Machine-learning estimates, not calculations

HfO2, Au_int carrying total charge +2, monoclinic; ML-HSE06; rate-limiting migration barrier: 3.22 eV